Machine-learning estimates, not calculations

film of orthorhombic V₃B₄(001) on cubic MgO(100) / ML-r2SCAN+rVV10 (remark: this method failed a lab check: work of separation) / W_sep: 2.98 J m⁻²
Pm-3n V3Sn(100) on Pbca HfO2(001) / ML-r2SCAN+rVV10 (remark: this method failed a lab check: work of separation) / W_sep: 2.7 J m⁻²
Fm-3m TbAs(100) on P63/mmc AuSn(10-11) / ML-r2SCAN+rVV10 / W_sep: 1.18 J m⁻²
film of orthorhombic NiGe(001) on orthorhombic Cs₂P₃(001) / ML-r2SCAN+rVV10 (remark: this method failed a lab check: work of separation) / W_sep: 0.39 J m⁻²
Rh(001) on TiAl-ended Ti3AlN(111) (antiperovskite structure) / ML-r2SCAN+rVV10 (remark: this method has passed no lab check, and failed one on pairs that react) / W_sep: 6.14 J m⁻²
TiAl(101) on a PtSi(111) (MnP type) substrate / ML-r2SCAN+rVV10 (remark: this method has passed no lab check, and failed one on pairs that react) / W_sep: 3.18 J m⁻²
film of cubic LaS(100) on cubic RbCl(100) / ML-r2SCAN+rVV10 (remark: this method failed a lab check: work of separation) / W_sep: 0.3 J m⁻²
I4/mmm MoSi2(001) on I4/mmm PbF4(001) / ML-r2SCAN+rVV10 (remark: this method failed a lab check: work of separation) / W_sep: 3.38 J m⁻²
Pm-3m SmRh(110) on Fd-3m Y2Ti2O7(110) / ML-r2SCAN+rVV10 (remark: this method failed a lab check: work of separation) / W_sep: 1.67 J m⁻²
film of hexagonal MnAs(101̄0) on orthorhombic TaB(001) / ML-r2SCAN+rVV10 / W_sep: 2.58 J m⁻²
film of monoclinic Ir₄Si₅(001) on cubic ZnTe(100) / ML-r2SCAN+rVV10 (remark: this method failed a lab check: work of separation) / W_sep: 1.16 J m⁻²
film of monoclinic Bi₂O₃(101̄) on monoclinic ZnAs₂(100) / ML-r2SCAN+rVV10 / W_sep: 0.59 J m⁻²
Hf(0001) on SnO2(100) (rutile structure) / ML-r2SCAN+rVV10 (remark: this method failed a lab check: a work of adhesion's change between two substrates) / W_sep: 5.6 J m⁻²
Fd-3m LaMg2(100) on Fm-3m KF(100) / ML-r2SCAN+rVV10 (remark: this method failed a lab check: work of separation) / W_sep: 0.5 J m⁻²
I4/mmm TiGa3(101) on P63/mmc V2AlC(0001) / ML-r2SCAN+rVV10 / W_sep: 4.13 J m⁻²
Fm-3m NbC(100) on Fm-3m PbTe(110) / ML-r2SCAN+rVV10 (remark: this method failed a lab check: work of separation) / W_sep: 0.89 J m⁻²